Compound & Symmetry & Functional & Result \\
\hline
As12 Li1 Pu3 Rb4 & Fmm2 & ML-DFT (r2SCAN) & valence-band separation E$_{v1}$ − E$_{v2}$ within the VBM spin channel 0.051 eV \\
platinum difluoride & Pm$\bar{3}$n, #223 & ML-r²SCAN+rVV10 & density 9.4 g/cm³ \\
BaRhSb2 & Cmcm & ML-r²SCAN+rVV10 & second-order elastic constant C$_{44}$ 32.0 GPa \\
Ba3Ni2P4 & C2/m & ML-r²SCAN+rVV10 & minimum unscreened plasma energy over polarizations 1.38 eV \\